Estimates, from a fitted model

For each compound: ML-estimated band gap [electron volts]; ML-estimated bulk modulus [gigapascals]
Cd1 Fe2 S4 (Fd-3m, cubic) is 0.85 63
Zn0.52Mn0.48Ga2Se4 is 2.44 46.9
Cs2HgS2 is 3.31 15.7
Br6 Cs3 Tl1 is 2.41 11.8
Bi1.21Sb0.79Te3 is 0.15 37.7
Li2PbS4Zr (C2/c) is 1.84 48.1
Cs4YbIn3Te6S2 is 1.51 17.2
HgTe0.75Se0.25Cl is 2.06 24.5